Estimates for ideal, clean interfaces

Crystal	Theory	Remark	Work of separation [J/m²]
Al(111) covered by LuRh<sub>2</sub>(111)	ML-estimated r2SCAN+rVV10	-	4.25
VH<sub>2</sub>(110) covered by InTe(111)	ML-estimated r2SCAN+rVV10	-	1.08
I4/mcm Hf2Ge(112) on P63/mmc Cd(0001)	ML-estimated r2SCAN+rVV10	-	2.11
YCrO<sub>3</sub>(001) covered by Si(100)	ML-estimated r2SCAN+rVV10	-	2.47
PbS(110) covered by SnF<sub>3</sub>(110)	ML-estimated r2SCAN+rVV10	-	0.48
SrGa<sub>2</sub>Te<sub>4</sub>(010) covered by Ir(111)	ML-estimated r2SCAN+rVV10	this method failed a lab check: work of separation	1.11
Pm-3m ScRh3(100) on Fm-3m Cs2TeBr6(100)	ML-estimated r2SCAN+rVV10	this method failed a lab check: work of separation	0.54
NbPd<sub>3</sub>(112) covered by Pd<sub>4</sub>S(110)	ML-estimated r2SCAN+rVV10	-	4.05
Nb<sub>3</sub>Al<sub>2</sub>C(100) covered by Fe(110)	ML-estimated r2SCAN+rVV10	-	4.09
LaTaO<sub>4</sub>(001) covered by Fe<sub>4</sub>N(110)	ML-estimated r2SCAN+rVV10	this method failed a lab check: work of separation	1.51
Cu<sub>2</sub>CdSnTe<sub>4</sub>(101) covered by Te(10-10)	ML-estimated r2SCAN+rVV10	-	0.38
Mo<sub>2</sub>B(101) covered by Al<sub>3</sub>Sc(111)	ML-estimated r2SCAN+rVV10	this method has passed no lab check, and failed one on pairs that react	3.6